{"formula": "tetragonal AgCu₄Ga₂(210) slab", "sg": "P4₂/mnm, no. 136", "xc": "ML-r2SCAN", "work function [eV]": 4.5}
{"formula": "orthorhombic Ba₂TmGaSe₅", "sg": "Cmc2₁, no. 36", "case": "Tm-on-Ba antisite defect, at the allowed chemical potentials that minimize its formation energy", "xc": "ML-r2SCAN with HSE06 band edges", "remark": "further charges may be stable", "formation energy with Fermi level in mid gap [eV]": 0.6}
{"formula": "Cd2V2O7", "sg": "C2/c", "case": "interstitial O, in the growth that favours it most", "xc": "ML-r2SCAN with HSE06 band edges", "remark": "further charges may be stable", "formation energy with Fermi level in mid gap [eV]": 2.2}
{"formula": "InGaAs₂ covered by amorphous Si₀.₉Dy₀.₁O₁.₉₅", "xc": "ML-r2SCAN with hybrid band edges", "remark": "a learned potential made the glass; this method failed a lab check; 4f levels left out", "electron barrier [eV]": 4.4}